Estimates, from a fitted model

# ML-estimated bulk modulus [GPa]; ML-estimated volume per atom [Å^3]; ML-estimated Debye temperature [K]; ML-estimated modulus of elasticity [GPa]
Ti2AlC0.28N0.72: 166 13.2 719 289
Ba6Ga4Cu2Ge7O28: 83 15.1 365 96
Ag1.7444Cu0.0356Se: 60 21 154 35.6
Hf3Mn2Ge3Se14: 41.7 24 209 55
Al4GeC4: 167 11.7 722 254
Ga4SiC4: 155 12.4 585 240
NiWCl2O8: 33.3 14.4 277 53
P5S7: 13.1 23 223 24.9